Surrogate-model predictions

estimated HSE06 run on MoS₂ (molybdenum(IV) sulfide) (P6₃/mmc), interstitial Y diffusion, bulk 2H, 3+ charge state finished: migration barrier = 1.48 eV
ML-predicted r²SCAN run on ZnO (zinc monoxide) (P6₃mc), diffusion of the Sn_Zn-V_Zn complex, wurtzite, 2- charge state finished: migration barrier = 1.44 eV
surrogate r²SCAN run on TaN (tantalum(III) nitride) (P6̄m2), diffusion of the Zr_N-V_N complex, WC-type finished: migration barrier = 4.87 eV
ML-estimated r²SCAN run on ZnTe (zinc telluride) (F4̄3m), interstitial W diffusion, zinc-blende, neutral charge state finished: migration barrier = 1.1 eV